Estimated by a model fitted to DFT

| compound | symmetry | case | method | remark | result |
|---|---|---|---|---|---|
| bixbyite In2O3 | - | Al_In-H_i complex | surrogate HSE06 | - | binding energy at E_F = the host's own trapped hole's level -0.07 eV |
| beta-Si3N4 | - | single Zn atom replacing Si immediately neighbouring one I atom in place of a host N atom | estimated HSE06 | shallow levels aren't counted | position of the 0/-2 level above the VBM 4.61 eV |
| tetragonal SrTiO3 | - | one Be atom in an interstitial position paired with the F interstitial at nearest-neighbour distance | ML-predicted HSE06 | shallow levels aren't counted | +2/+1 level, VBM-referenced 0.62 eV |
| 2H-MoS2 | - | F interstitial beside a Ge atom occupying a Mo site | ML-predicted HSE06 | - | binding energy, neutral complex from neutral partners 0.21 eV |
| cubic BAs | F-43m | complex of a Ba atom occupying a B site and a Si_B substitution | ML-estimated HSE06 | - | binding energy (positive if they attract) (between neutral defects) 1.28 eV |
| Al2O3 | - | Nb on Al moving with a neighbouring V_Al in the -1 charge state, θ-phase | estimated HSE06 | - | migration barrier 2.8 eV |
| hexagonal La2O3 | - | C on La's site next to Sr on La's site | estimated HSE06 | shallow levels aren't counted | thermodynamic charge transition level (+2/+1) from the valence band 0.71 eV |
| h-BN | - | nearest-neighbour pair of Ge substituting for B and a vacant B site | ML-HSE06 | shallow levels aren't counted | ε(0/-1) measured down from the conduction band edge 2.48 eV |
| 4H-SiC | - | Nb interstitial, q = 0 | ML-estimated r2SCAN | - | migration energy 2.29 eV |
| zinc-blende ZnTe | - | substitutional Ti on the Zn sublattice beside a Nb_Zn substitution | ML-estimated HSE06 | - | Fermi-level-dependent binding energy at the valence band's top -0.53 eV |
| wurtzite GaN | P63mc | La on Ga's site next to interstitial F | surrogate HSE06 | - | binding energy of the pair in charge state +2 0.5 eV |
| diamond cubic Si | - | Sn_Si substitution beside substitutional Na on the Si sublattice | estimated HSE06 | - | equilibrium binding energy at the conduction band's bottom 0.39 eV |
| Hf0.5Zr0.5O2 in hafnia's polar orthorhombic form, with Hf and Zr in alternate (001) planes | - | Ti in place of one Zr atom beside Mg at a Hf site | estimated HSE06 | - | binding energy (positive if they attract) (Mg_Hf(-2) + Ti_Zr(-2) → Mg_Hf–Ti_Zr(-4)) -0.53 eV |
| CuAu-type InGaAs2 | - | Fe on In's site next to Sn on Ga's site, an ordered alloy | surrogate HSE06 | - | neutral binding energy 0.54 eV |
| diamond-cubic carbon | - | vacancy-mediated vanadium diffusion on the C sublattice, q=+1 | surrogate hybrid DFT (HSE06) | - | migration barrier 8.47 eV |
| wurtzite ZnO | - | Cu_Zn-F_i pair | surrogate HSE06 | shallow levels aren't counted | position of the 0/-1 level above the VBM 0.89 eV |
| monoclinic HfO2 | P21/c | Na on Hf's site next to interstitial Cu | ML-HSE06 | - | pair binding energy (Na_Hf(-3) + Cu_i(+2) → Na_Hf–Cu_i(-1)) 2.31 eV |
| AlN | P63mc | vacancy-mediated Na diffusion, wurtzite, on Al's site, paired with a vacancy of Al, charge -5 | ML-r2SCAN | - | rate-limiting migration barrier 2.55 eV |
| Y2O3 | Ia-3 | Ti_i in the +3 charge state, bixbyite | ML-r2SCAN | - | energy barrier for diffusion (excluding formation) 1.93 eV |
| β-Ga2O3 | - | complex of Li occupying one Ga site and the Cd_Ga substitutional defect at nearest-neighbour separation | ML-predicted HSE06 | - | energy released by the reaction Cd_Ga(-1) + Li_Ga(+1) → Cd_Ga–Li_Ga(0) 1 eV |
| zinc-blende GaAs | F-43m | Zn_Ga substitutional defect immediately neighbouring substitutional Nb on the Ga site | ML-predicted HSE06 | - | binding energy (positive if they attract) (Nb_Ga(+1) + Zn_Ga(-1) → Nb_Ga–Zn_Ga(0)) 0.34 eV |
| zinc-blende SiGe | - | complex of a Na_Si substitution and a V_Si vacancy, an ordered alloy | surrogate HSE06 | shallow levels aren't counted | +1/0 transition level relative to the CBM (downward) 1.03 eV |
| orthorhombic Si2N2O | - | Ti-on-Si substitution and the Re-on-Si substitution on neighbouring sites | ML-HSE06 | - | neutral-state association energy 0.39 eV |
| monoclinic ZrO2 | - | 1NN complex of the Ba-on-Zr substitution with an extra Fe atom between lattice sites | ML-predicted HSE06 | - | binding energy of the complex formed via Ba_Zr(-2) + Fe_i(+1) → Ba_Zr–Fe_i(-1) 0.76 eV |
| zinc-blende GaP | F-43m | Na_Ga-S_P complex | estimated HSE06 | - | equilibrium binding energy at mid-gap 1.3 eV |
| rutile GeO2 | - | substitutional C on the Ge sublattice paired with a V_O vacancy | ML-HSE06 | - | complex binding energy, C_Ge(0) + v_O(0) → C_Ge–v_O(0) 1.11 eV |
| ZrSiO4 | I41/amd | interstitial Pt in the +2 charge state, zircon-type | surrogate r2SCAN | - | kinetic barrier to long-range diffusion 1.09 eV |
| BeO | - | Fe on Be moving with a neighbouring V_Be carrying total charge 0, wurtzite | estimated r2SCAN | - | migration barrier 2.57 eV |
| alpha-quartz SiO2 | P3221 | Ag_Si-Sn_Si pair | ML-HSE06 | - | complex binding energy with E_F at the conduction band's bottom -1.37 eV |
| NiSi2 | Fm-3m | interstitial fluorine diffusion, fluorite-type | ML-r2SCAN | - | diffusion barrier 0.74 eV |
| rutile SnO2 | - | one Ni atom in place of a host Sn atom and a single Si atom replacing Sn on neighbouring sites | ML-predicted HSE06 | shallow levels aren't counted | -1/-2 ionization level above the VBM 1.99 eV |
| InP | F-43m | Sr migration by the vacancy mechanism, zinc-blende, on In's site, paired with a vacancy of In, charge -4 | ML-predicted r2SCAN | - | hopping barrier for long-range diffusion 2 eV |